zircon-type AsGdO4, zirconium incorporated on the gadolinium sublattice (Zr_{Gd}), under the most favorable growth conditions for the defect by ML-r2SCAN with HSE06 band edges (remark: further charges may be stable) => defect formation energy E^f for a mid-gap Fermi level 0.15 eV